| crystal | symmetry | method | electron effective mass m_e* along the c direction [m_0] |
|---|---|---|---|
| monoclinic K2GdLuS4O16 | C2/c | ML-DFT-r2SCAN | 42 |